Output of a DFT surrogate for known or invented materials

K₂MgNi(PO₂)₆ (Fm3̄, No. 202), (1 0 0) face, from the bulk band edges
functional: ML-r2SCAN+U
ionization energy: 5.6 eV

LaCuO₂ (P2₁/c, No. 14)
functional: ML-DFT (r2SCAN)
effective mass of electrons: 0.8 m_0

Ge₀.₇Ta₀.₃O₂.₁₅/4H-SiC
functional: ML-r2SCAN with hybrid band edges
remark: a learned potential made the glass; this method failed a lab check
ΔEc (Ge₀.₇Ta₀.₃O₂.₁₅ relative to 4H-SiC): 0.6 eV

TmTa₃B₈ (P6/mmm, No. 191), (0001) face
functional: ML-DFT (r2SCAN)
electron work function: 3.6 eV

Mn₄Fe₈GeSi₃ (R3̄m, No. 166), (112̄0) face
functional: ML-DFT (r2SCAN)
ΔE_COOH* (r2SCAN): -2.0 eV

Si(110) covered by LaPd₃, with interfacial Al
functional: ML-r2SCAN with HSE06 band edges
remark: this method failed a lab check
Schottky barrier to the conduction band: 0.6 eV

Sr₂AlGa₆NiIr₆ (I4/m, No. 87)
functional: ML-DFT (r2SCAN)
modulus of rigidity (G): 52 GPa

RbMoF₄ (C2/c, No. 15)
functional: ML-r2SCAN+U
effective mass of holes: 10 m_0

Li4MgHgP4O14 (R3)
functional: ML-DFT (r2SCAN)
effective mass of holes: 8 m_0

RaN (P-62m), N migration by the vacancy mechanism, path: the easiest
functional: ML-r2SCAN on a learned potential's paths
diffusion energy barrier: 1.4 eV

SrBeGeSe₄ (P2₁/c, No. 14)
functional: ML-r2SCAN+rVV10
remark: without LO-TO splitting
top zone-centre optical mode: 497 cm^-1

SrLa₂Sc₂Al₂SnO₁₂ (I4₁/acd, No. 142)
functional: ML-hybrid DFT (HSE06)
enthalpy of formation: -3.2 eV/atom

stack with a mixed oxide of tin (75%) and praseodymium (25%) between amorphous SiO₂ and amorphous HfO₂
functional: ML-DFT (r2SCAN)
remark: a learned potential made the glass; this method failed a lab check; the HfO2 is largely crystalline
Vth shift: -0.18 V

C₆H₆O₆U (P31m, No. 157)
functional: ML-DD-r2SCANH with spin-orbit coupling
estimated band gap: 5.8 eV

a-Al–Si–Ba–O–N (23.2 at.% Al, 15.7 at.% Si, 2.5 at.% Ba, 38.7 at.% O and 19.9 at.% N)
functional: ML-r2SCAN+rVV10
remark: a learned potential made the glass
gravimetric density: 3.2 g/cc

La2CuSbSe5 (Pnma)
functional: ML-r2SCAN+rVV10
low-frequency dielectric constant: 39

BaCeAgSe₃ (Cmcm, No. 63), Snᵢ
functional: ML-hybrid DFT (HSE06)
remark: further charges may be stable
E(0/-1) - E_VBM: 1.7 eV

R-3m PdCoO2(0001) on 4H SiC(11-20)
functional: ML-r2SCAN+rVV10 with HSE06 band edges
remark: this method failed a lab check
Schottky barrier to the conduction band: 1.9 eV

zinc-blende ZnTe(111)B deposited on tetragonal CuGaS₂(101), fit 2
functional: ML-r2SCAN+rVV10 with HSE06 band edges
valence band offset ΔEv (positive if lower in CuGaS₂): 0.4 eV

In₀.₂₅Ga₀.₇₅As₀.₁₂₅Sb₀.₈₇₅/AlAs (substrate: GaSb(001))
functional: ML-HSE06 with spin–orbit coupling
remark: this method failed a lab check
valence band offset ΔEv (positive if lower in AlAs): 0.8 eV

a-AsSe (atomic ratio As:Se = 14:86)
functional: ML-r2SCAN with HSE06's shift
remark: a learned potential made the glass; this method failed a lab check
estimated Tauc band gap: 1.5 eV

PtAuPb (Cmcm, No. 63), (1 3 0) face
functional: ML-BEEF-vdW, on RPBE's structures
adsorption energy ΔE_ads of CO calculated with the BEEF-vdW functional: -1.1 eV

TiHf₃C₂ (P6₃/mmc, No. 194), v_Hf⁰, Hf-rich
functional: ML-DFT (r2SCAN)
E_form: 4.6 eV

Ca₂Ti₃Se₈ (R3̄m, No. 166), (0001) face
functional: ML-DFT (r2SCAN)
ionization energy: 3.8 eV

Sr₃Rh₇Sn₂ (R3̄m, No. 166)
functional: ML-DFT (r2SCAN)
K0: 118 GPa

TiMoNb2 (Fm-3m), (110) surface
functional: ML-RPBE
ΔE_ads(CO) at the RPBE level: -2.3 eV

RaH(OH) (P4/nmm)
functional: ML-DFT (r2SCAN)
modulus of rigidity (G): 20 GPa

NaBeTlCdBr₄ (Cmmm, No. 65), (1 0 0) face
functional: ML-DFT (r2SCAN)
E_surf: 0.1 J/m2

CaHfTe₃ (Pnma, No. 62), (1 2 1) face
functional: ML-r2SCAN+rVV10
ionization energy: 5.2 eV

a-GeTeS (atomic ratio Ge:Te:S = 46:18:36)
functional: ML-r2SCAN+rVV10
remark: a learned potential made the glass
modulus of elasticity in tension: 29 GPa

MgZn2WO6 (R3)
functional: ML-DFT (r2SCAN)
high-frequency dielectric constant: 4.6

AgMgScF6 (P-31c), Sc vacancy
functional: ML-r2SCAN with HSE06 band edges
remark: further charges may be stable
E(0/-1) - E_VBM: 1.8 eV